Surrogate-model predictions

Calculations on P-421c Pd4Se(001) on Fm-3m LaTe(100) with estimated r2SCAN+rVV10 yield an interface separation energy of 2.63 J/m2.
Calculations on the ZrO2-terminated BaZrO3(001)/Sr(111) interface with estimated r2SCAN+rVV10 (remark: this method failed a lab check: a work of adhesion's change between two substrates) yield a work of interfacial separation per unit area of 1.18 J/m2.
With estimated r2SCAN+rVV10, we obtain for Co(0001) on SrMoO4(112) (scheelite structure) (remark: this method failed a lab check: a work of adhesion's change between two substrates) a work of interfacial separation per unit area of 0.8 J/m2.
With estimated r2SCAN+rVV10, we obtain for a LaRh(111)/Co2FeGa(100) junction an interface separation energy of 3.02 J/m2.
Calculations on P63/mmc Zr2InN(0001) on C2/c CaGa4O7(20-1) with estimated r2SCAN+rVV10 (remark: this method failed a lab check: work of separation) yield an interface separation energy of 2.56 J/m2.
With estimated r2SCAN+rVV10, we obtain for a LuMg(110)/CuGaS2(110) junction (remark: this method failed a lab check: work of separation) an interface separation energy of 2.43 J/m2.
With estimated r2SCAN+rVV10, we obtain for a TiRu(111)/Bi2Te2S(0001) junction (remark: this method failed a lab check: work of separation) an interface separation energy of 2.49 J/m2.
Calculations on a ScGe(001)/Ru(10-10) junction with estimated r2SCAN+rVV10 yield an interface separation energy of 3.65 J/m2.
With estimated r2SCAN+rVV10, we obtain for the CaMoO4(001)/Fe(110) interface (remark: this method failed a lab check: a work of adhesion's change between two substrates) a work of interfacial separation per unit area of 1.48 J/m2.
Calculations on I4/mmm Gd2BiO2(001) on Fd-3m ZrW2(111) with estimated r2SCAN+rVV10 yield an interface separation energy of 3.35 J/m2.
Calculations on Cmcm CrB(111) on P63/mmc La(0001) with estimated r2SCAN+rVV10 yield an interface separation energy of 3.16 J/m2.
Calculations on a Nb2AlC(0001)/SrCaSn(100) junction with estimated r2SCAN+rVV10 (remark: this method failed a lab check: work of separation) yield an interface separation energy of 1.64 J/m2.
Calculations on a CrO2(100)/NbRh3(100) junction with estimated r2SCAN+rVV10 yield an interface separation energy of 2.93 J/m2.
Calculations on a Pt2Si(100)/AgGaSe2(110) junction with estimated r2SCAN+rVV10 (remark: this method failed a lab check: work of separation) yield an interface separation energy of 1.27 J/m2.
Calculations on P-3m1 Ta2C(01-11) on Cmce CoGe2(110) with estimated r2SCAN+rVV10 yield an interface separation energy of 3.64 J/m2.
Calculations on the TiB(101)/Sr(001) interface with estimated r2SCAN+rVV10 (remark: this method has passed no lab check, and failed one on pairs that react) yield a work of interfacial separation per unit area of 1.87 J/m2.
With estimated r2SCAN+rVV10, we obtain for a Nb3Au(111)/Rb2TeCl6(111) junction (remark: this method failed a lab check: work of separation) an interface separation energy of 1.71 J/m2.
Calculations on a Rb2O(100)/TeO2(100) junction with estimated r2SCAN+rVV10 yield an interface separation energy of 1.01 J/m2.
Calculations on the Co-terminated CoSi(111)/Co(0001) interface with estimated r2SCAN+rVV10 (remark: this method has passed no lab check, and failed one on pairs that react) yield a work of interfacial separation per unit area of 3.75 J/m2.
With estimated r2SCAN+rVV10, we obtain for a TiSe2(0001)/Nb2AlC(0001) junction an interface separation energy of 2.67 J/m2.
Calculations on a MoC(10-10)/GeAsSe(001) junction with estimated r2SCAN+rVV10 (remark: this method failed a lab check: work of separation) yield an interface separation energy of 0.69 J/m2.
With estimated r2SCAN+rVV10, we obtain for Cmmm Nb5B6(010) on Cmcm CaTi2O4(001) an interface separation energy of 3.2 J/m2.
With estimated r2SCAN+rVV10, we obtain for a KMgH3(100)/t-ZrO2(001) junction an interface separation energy of 0.37 J/m2.
With estimated r2SCAN+rVV10, we obtain for the Mo2N(100)/Ga(010) interface (remark: this method has passed no lab check, and failed one on pairs that react) a work of interfacial separation per unit area of 2.71 J/m2.